Surrogate-model predictions

ML-predicted HSE06 predicts that a complex of a manganese interstitial defect and a vanadium interstitial defect in cubic GaAs has a binding energy (Fermi energy at the valence band edge, > 0 is attractive) of -0.46 eV.

surrogate HSE06 gives Cd_Si–Mnᵢ in diamond cubic Si a binding energy ((Cd_Si–Mnᵢ)¹⁺ formed from Cd_Si⁰ + Mnᵢ¹⁺, > 0 is attractive) of 1.68 eV.